Surrogate-model predictions

rutile GeO2 [P42/mnm], complex of Mn on the Ge site and Si in place of one Ge atom / ML-predicted HSE06 / reaction energy gain for Mn_Ge(+2) + Si_Ge(0) → Mn_Ge–Si_Ge(+2): 0.14 eV
rhombohedral LaAlO3 [R-3c], complex of substitutional I on the O sublattice and Si replacing an Al atom / ML-estimated HSE06 / binding energy in the neutral charge state: -0.01 eV
zinc-blende GaAs [F-43m], one N atom in an interstitial position in the first coordination shell of the Cr interstitial / ML-estimated HSE06 / complex binding energy for total charge +1: 1.26 eV
2H-MoS2, Re on Mo's site next to Re on Mo's site / ML-HSE06 / energy gain upon Re_Mo(0) + Re_Mo(+1) → Re_Mo–Re_Mo(+1): 0.03 eV
zinc-blende CdTe, Zr substituting for Cd with substitutional Ca on the Cd site as its nearest neighbour / estimated HSE06 / pair binding energy for a Fermi level at the conduction band's bottom: 0.05 eV
monoclinic HfO2 [P21/c], nearest-neighbor pair of substitutional In on the Hf sublattice and a Be_Hf substitution / ML-estimated HSE06 / charge-conserving binding energy for Be_Hf(+1) + In_Hf(0) → Be_Hf–In_Hf(+1): 1.18 eV
Si-I, complex of the Al_Si substitutional defect and one Ag atom in place of a host Si atom at nearest-neighbour separation / surrogate HSE06 / binding energy (positive if they attract) (Ag_Si(+1) + Al_Si(-1) + h⁺ → Ag_Si–Al_Si(+1)): 1.32 eV
2H-AlN, Mn-on-Al substitution directly beside the Li-on-Al substitution / surrogate HSE06 / E_B (neutral): 1.6 eV
alpha-quartz SiO2 [P3221], P substituting for Si and an extra Cr atom between lattice sites side by side / ML-estimated HSE06 / binding energy with the Fermi level at the valence band's top: -2.09 eV
cubic BN, 1NN complex of substitutional Na on the B site with Re occupying one B site / ML-HSE06 / energy gain upon Na_B(0) + Re_B(+2) → Na_B–Re_B(+2): 1.18 eV
periclase (MgO), substitutional C on the O site immediately neighbouring Co at an interstitial site / surrogate HSE06 / binding energy (positive if they attract) (Fermi level at mid-gap): 2.12 eV
bixbyite In2O3, interstitial N atom in the first coordination shell of one Li atom in an interstitial position / ML-estimated HSE06 / binding energy (positive if they attract) (Li_i(+1) + N_i(-1) → Li_i–N_i(0)): 1.01 eV
beta-Si3N4, single Ge atom replacing Si paired with Ga on the N sublattice at nearest-neighbour distance / surrogate HSE06 / stabilization energy of the pair in Ga_N(-1) + Ge_Si(0) → Ga_N–Ge_Si(-1): 0.89 eV
hexagonal La2O3, Se_O-Y_La complex / ML-estimated HSE06 / binding energy (positive if they attract) (Se_O(0) + Y_La(0) → Se_O–Y_La(0)): 0.36 eV
bulk 2H-WS2, Sc on W's site next to Se on S's site / ML-estimated HSE06 / neutral binding energy: 0.01 eV
monoclinic ZrO2 [P21/c], I_O-Ni_i complex / ML-estimated HSE06 / binding energy of the complex formed via I_O(+1) + Ni_i(+3) → I_O–Ni_i(+4): -0.18 eV
rutile TiO2, one C atom in an interstitial position and the Al-on-Ti substitution side by side / ML-estimated HSE06 / energy released by the reaction Al_Ti(-1) + C_i(+2) → Al_Ti–C_i(+1): 0.61 eV
zinc-blende Si₀.₅Ge₀.₅ [F4̄3m], defect pair of substitutional vanadium on the Ge site and substitutional P on the Si site, an ordered alloy / surrogate DFT-HSE06 / binding energy (positive if they attract) (P_Si(+1) + vanadium_Ge(-1) → P_Si–vanadium_Ge(0)): 0.8 eV
wurtzite ZnO [P63mc], nearest-neighbour configuration of Ca at a site normally held by Zn and C on the Zn sublattice / surrogate HSE06 / association energy for C_Zn(+2) + Ca_Zn(0) → C_Zn–Ca_Zn(+2): 0.49 eV
wurtzite GaN, Ge-on-Ga substitution and one Mn atom in place of a host Ga atom on neighbouring sites / ML-HSE06 / defect-pair binding energy for Ge_Ga(+1) + Mn_Ga(-1) → Ge_Ga–Mn_Ga(0): 0.52 eV
crystalline InGaZnO4, with Ga and Zn ordered in rows, nearest-neighbour pair of Ta at a site normally held by In and the Mg_In substitutional defect / estimated HSE06 / neutral complex dissociation energy: 3.27 eV
2H-WSe2 [P63/mmc], B on the W site paired with Cu replacing a W atom / surrogate HSE06 / charge-neutral pair binding energy: 0.78 eV
zircon, ZrSiO4, Sc at a site normally held by Zr in the first coordination shell of Ag at a site normally held by Zr / ML-estimated HSE06 / neutral-state association energy: 0.45 eV
beta-Ga2O3 [C2/m], Mn substituting for Ga with Sr occupying one Ga site as its nearest neighbour / ML-HSE06 / Fermi-level-dependent binding energy at mid-gap: 0.24 eV